Mn2CrTe6 [P-31m], Te migration by the interstitial mechanism, path: the easiest
functional: ML-r2SCAN+rVV10 on a learned potential's paths
barrier height for migration: 0.25 eV

Nb-ended Nb2AlC(0001) (211 MAX structure)/Pd(111) interface
functional: ML-r2SCAN+rVV10
remark: this method failed a lab check
separation work: 5.54 J m-2

rhombohedral Cl6 Np1 Sn1 [R-3]
functional: ML-HSE06+D3
enthalpy of formation: -1.69 eV per atom

tetragonal Ca2 In2 Y1 [P4/mbm]
functional: ML-r2SCAN meta-GGA
predicted band gap: 0.00 eV